Estimates, from a fitted model

Table. ML-estimated volume per atom [Å³].
AlH₁₀SN₂F₅: 8.82
Cd₄Bi₃B₉Se₂S₂₀: 20.0
GeSb8Se10Br6: 28.8
K₂CdSnTe₄: 33.9
LuScO₃: 12.04
K₂CuH₈S₂O₁₂: 10.97
K5AgGe2O7: 17.94
Cs₂Zn₆O₇: 14.83
Tl₂Cr₂TeP₂O₁₄: 13.53
Rb5Mo6AgS27: 25.7
CaAlN: 15.85
Sn0.08Pb0.92: 30.4
Rb₂TeI₂H₁₀O₁₄: 12.54
Cs₂RbEuI₅: 50.7
Na₂NbAgSe₄: 28.5
Er₂PdAs₂: 21.1
Y₀.₉₈La₀.₀₂Zn₅: 17.25
Sr₆Yb₈TeO₁₇: 15.65
CsPd₂S₆: 24.1
H₅Yb₆ClO₃: 14.09
LiSc3Ni2O7: 10.52
C₁₄H₁₆NiO₂P₂S₄: 12.07
H₁₅S₁₄BrO₂: 15.34
ReSc₃: 20.9
NaV₃Cd₃O₁₁: 13.43
MgTlCl₆: 26.7
TaNa4Si2Cl4Te2: 25.0
Pr₂Ge₃Co₅: 15.84
ErGe2Ir0.99Rh0.01: 18.37
KCdP₃HO₁₀: 13.08
K4Na2SeS6: 27.9
Pr₇BAs₂O₁₇: 14.45